Estimates, from a fitted model

# ML-estimated out-of-plane lattice constant [angstroms]; ML-estimated average volume per atom [Å³ per atom]
Sn<sub>5</sub>AuBa<sub>2</sub> (P6<sub>3</sub>/mmc, no. 194) = 11.56 30
K<sub>3</sub>LaSi<sub>2</sub>O<sub>7</sub> (P6<sub>3</sub>/mcm, no. 193) = 12.47 16.1
RhNaF₄ (I4₁/a, tetragonal) = 7.56 12.6
KYO<sub>2</sub> (R-3m, no. 166) = 19.77 15.9
VCo<sub>6</sub>Sn<sub>6</sub> (P6/mmm, no. 191) = 6.80 16.0
Cd<sub>3</sub>BH<sub>3</sub>O<sub>3</sub>Cl<sub>3</sub> (P6<sub>3</sub>/m, no. 176) = 7.30 15.6
YAl<sub>3</sub>Ga<sub>4</sub>O<sub>12</sub> (R32, no. 155) = 11.45 9.8
I-4 MgCdSn2As4 = 12.22 27
R-3m Sn0.76In0.24Bi2Te4 = 45.86 33
P-4b2 Eu2CoPtO5 = 7.25 12.5
CaGd<sub>2</sub>Mg<sub>2</sub>O<sub>7</sub> (P4<sub>2</sub>/mnm, no. 136) = 9.83 12.4
P4/nmm LaMn0.94Sb0.06Ge = 8.27 23
LaNi<sub>3</sub>B<sub>2</sub> (P6/mmm, no. 191) = 4.844 12.4
R-3m Ge0.21Sn0.79Sb2Te4 = 40.95 32
Cs<sub>4</sub>Rb<sub>2</sub>Co<sub>2</sub>O<sub>5</sub> (P4<sub>2</sub>/mnm, no. 136) = 8.71 25
K<sub>4</sub>SiSb<sub>2</sub> (I4/mcm, no. 140) = 17.79 37